{"formula": "InxGa1−xAs (x = 0.625)–InxGa1−xAs (x = 0.3125) heterointerface on AlAs0.625P0.375(110)", "xc": "ML-HSE06 + spin-orbit coupling", "remark": "this method failed a lab check", "valence-band offset (In0.625Ga0.375As minus In0.3125Ga0.6875As) [eV]": 0.11}
{"formula": "Np7CuBr12", "sg": "R-3, rhombohedral", "xc": "ML-r²SCAN+rVV10", "elastic shear modulus [GPa]": 10.4}
{"formula": "orthorhombic KNbO3", "xc": "ML-r2SCAN", "remark": "without LO-TO splitting", "highest phonon wavenumber at q = 0 (without LO–TO splitting) [cm-1]": 697}
{"formula": "glassy aluminum zirconium hafnium yttrium oxynitride (Zr/(Al+Zr+Hf+Y) = 0.34, Hf/(Al+Zr+Hf+Y) = 0.11, Y/(Al+Zr+Hf+Y) = 0.07, N/(N+O) = 0.26)", "xc": "ML-r²SCAN with HSE06's shift", "remark": "a learned potential made the glass; this method failed a lab check", "predicted Tauc optical gap [eV]": 3.90}